Surrogate-model predictions

{"formula": "Fm-3m ErAs(100) on Pm-3m TiRe(110)", "xc": "ML-r2SCAN+rVV10", "work of separation (WoS) [J m-2]": 2.72}
{"formula": "Fm-3m PbSe(110) on Pnnm FeSe2(001)", "xc": "ML-r2SCAN+rVV10", "work of separation (WoS) [J m-2]": 0.69}
{"formula": "Li₃N(101̄0)/CsAuCl₃(001) interface", "xc": "ML-r2SCAN+rVV10", "work of separation (WoS) [J m-2]": 0.61}
{"formula": "Nb₃Te(100)/Hf₃Ge(110) interface", "xc": "ML-r2SCAN+rVV10", "work of separation (WoS) [J m-2]": 4.09}
{"formula": "Pd₃Sn(111)/Na₂O(111) interface", "xc": "ML-r2SCAN+rVV10", "remark": "this method failed a lab check: work of separation", "work of separation (WoS) [J m-2]": 0.6}
{"formula": "Nb₅Te₄(110)/NdHg(100) interface", "xc": "ML-r2SCAN+rVV10", "work of separation (WoS) [J m-2]": 1.8}
{"formula": "P6/mmm CoSn(10-10) on C2/m TaTe2(20-1)", "xc": "ML-r2SCAN+rVV10", "work of separation (WoS) [J m-2]": 1.13}
{"formula": "P63/m Nb3Te4(10-10) on P-43m Cu3NbS4(100)", "xc": "ML-r2SCAN+rVV10", "remark": "this method failed a lab check: work of separation", "work of separation (WoS) [J m-2]": 1.06}
{"formula": "SiO₂(100) (rutile type)–CuZn(110) interface", "xc": "ML-r2SCAN+rVV10", "remark": "this method failed a lab check: a work of adhesion's change between two substrates", "interfacial cleavage energy [J m-2]": 0.28}
{"formula": "zircon-type YVO₄(110)–Ta(110) interface", "xc": "ML-r2SCAN+rVV10", "remark": "this method failed a lab check: a work of adhesion's change between two substrates", "interfacial cleavage energy [J m-2]": 2.09}
{"formula": "Fe(111)/V₃B₂(100) interface", "xc": "ML-r2SCAN+rVV10", "work of separation (WoS) [J m-2]": 5.12}
{"formula": "TiAl(001)/NbIr₃(110) interface", "xc": "ML-r2SCAN+rVV10", "work of separation (WoS) [J m-2]": 6.4}
{"formula": "B-type pentoxide-type Nb₂O₅(100)–Zn(0001) interface", "xc": "ML-r2SCAN+rVV10", "remark": "this method failed a lab check: a work of adhesion's change between two substrates", "interfacial cleavage energy [J m-2]": 0.55}
{"formula": "Ta(110)/Ni₃Sn₄(201̄) interface", "xc": "ML-r2SCAN+rVV10", "work of separation (WoS) [J m-2]": 3.32}
{"formula": "Pnnm PtGe2(101) on P63/mmc Be(0001)", "xc": "ML-r2SCAN+rVV10", "work of separation (WoS) [J m-2]": 2.47}
{"formula": "Mg₂SiO₄(100)/SnO₂(101) interface", "xc": "ML-r2SCAN+rVV10", "work of separation (WoS) [J m-2]": 1.97}
{"formula": "aluminium diboride-type YB₂(101̄1)–Fe(110) interface", "xc": "ML-r2SCAN+rVV10", "remark": "this method has passed no lab check, and failed one on pairs that react", "interfacial cleavage energy [J m-2]": 3.83}
{"formula": "TmMg(100)/In(001) interface", "xc": "ML-r2SCAN+rVV10", "work of separation (WoS) [J m-2]": 2.39}
{"formula": "spinel-type MgAl₂O₄(001)–Ti(0001) interface", "xc": "ML-r2SCAN+rVV10", "remark": "this method failed a lab check: a work of adhesion's change between two substrates", "interfacial cleavage energy [J m-2]": 1.57}
{"formula": "BaPd(111)/RbO(011) interface", "xc": "ML-r2SCAN+rVV10", "remark": "this method failed a lab check: work of separation", "work of separation (WoS) [J m-2]": 0.35}
{"formula": "Fd-3m MgAl2O4(100) on Pa-3 RuSe2(100)", "xc": "ML-r2SCAN+rVV10", "work of separation (WoS) [J m-2]": 1.56}
{"formula": "BaAg₅(101̄0)/LiCl(100) interface", "xc": "ML-r2SCAN+rVV10", "remark": "this method failed a lab check: work of separation", "work of separation (WoS) [J m-2]": 0.45}
{"formula": "CdTe(111)A/RbO(011) interface", "xc": "ML-r2SCAN+rVV10", "work of separation (WoS) [J m-2]": 0.32}
{"formula": "NiGe(001)/HoS(100) interface", "xc": "ML-r2SCAN+rVV10", "work of separation (WoS) [J m-2]": 1.57}
{"formula": "Ru(0001)/Tm(101̄0) interface", "xc": "ML-r2SCAN+rVV10", "work of separation (WoS) [J m-2]": 4.18}
{"formula": "Fd-3m LiGa(100) on P63/mmc Mg(10-10)", "xc": "ML-r2SCAN+rVV10", "work of separation (WoS) [J m-2]": 1.43}
{"formula": "Dy(101̄1)/PdHg(110) interface", "xc": "ML-r2SCAN+rVV10", "work of separation (WoS) [J m-2]": 2.68}
{"formula": "TiB(101)/Ca(100) interface", "xc": "ML-r2SCAN+rVV10", "work of separation (WoS) [J m-2]": 2.32}
{"formula": "Tc(101̄0)/bcc W(111) interface", "xc": "ML-r2SCAN+rVV10", "work of separation (WoS) [J m-2]": 5.3}
{"formula": "CoPt(101)/BiTi₈O₇(010) interface", "xc": "ML-r2SCAN+rVV10", "work of separation (WoS) [J m-2]": 2.97}
{"formula": "Mo₃Ga(111)/Rb₂TeCl₆(111) interface", "xc": "ML-r2SCAN+rVV10", "remark": "this method failed a lab check: work of separation", "work of separation (WoS) [J m-2]": 1.61}
{"formula": "Fm-3m LaTe(100) on P4/mmm FePt(001)", "xc": "ML-r2SCAN+rVV10", "work of separation (WoS) [J m-2]": 2.03}